NaY2CuTeSe3 (Cmcm), neutral Te vacancy, Te-rich by ML-r2SCAN+rVV10 -> defect formation energy 3.74 eV